However they are worded, all statements below give machine-learned estimates of the named method's results, not calculations or measurements. Some random noise has been added.

Estimated r2SCAN | LiNbO3(11-20) (lithium niobate structure) coated with Rh(111), with B at 1/4 monolayer coverage at the boundary (remark: not checked against measurements) | work of adhesion (energy per area to part the interface into relaxed surfaces, leaving the impurity where the energy is lower) | 1.52 J/m²
For the CoAl(110)-on-γ-LiAlO2-type LiAlO2(100) interface carrying 1.0e15 atoms/cm² of B (remark: this method failed a lab check: a work of adhesion's change between two substrates), the relaxed separation energy per unit area at the estimated r2SCAN+rVV10 level of theory is 0.6 J/m2.
Our estimated HSE06 estimate of the neutral complex binding energy for a complex of one Cd atom in place of a host Ge atom and the N_i defect at nearest-neighbour separation in SiGe (F-43m) is 1.9 eV.
Density functional theory with estimated HSE06 puts the neutral-state binding energy for the 1NN complex of a single W interstitial with one W atom in an interstitial position in Ge at about 2.29 eV.
The association energy (energy released on pairing, with all species neutral) that estimated HSE06 assigns to W occupying one Sn site and Sc occupying one Sn site side by side in SnO (P4/nmm) is 0.03 eV.
Estimated HSE06 | a single S interstitial immediately neighbouring the S interstitial in SiGe, ordered as zinc blende (the real alloy is random) | complex binding energy (sum of the two neutral formation energies minus that of the neutral pair) | about 0.9 eV
For the Sb-on-O substitution next to the Ni_i defect in Y2O3 (Ia-3) (remark: all defects neutral), we find the estimated HSE06 defect-defect binding energy to be 3.7 eV.
Question: For Re(0001) deposited over 4.0 atoms/nm² of C on Ta-ended Ta2B(001) (CuAl2 structure) (remark: not checked against measurements), what is the interfacial work of separation (both surfaces relaxed, impurity retained by the one that binds it more strongly) in estimated r2SCAN? Answer: about 5.2 J/m².
Next is an extra O atom between lattice sites bound to the vacancy-centred SV cluster in silicon (remark: all defects neutral), where estimated HSE06 puts the binding energy of the added interstitial at 2.34 eV.
Within estimated r2SCAN, the segregation energy (final minus initial energy as the dopant leaves the semiconductor interior for the best interface site) for the Nb interstitial in the interfacial region of amorphous In0.8Nb0.2O1.7/Si(001) (remark: an idealized interface; a learned potential made the glass) comes to -0.5 eV.
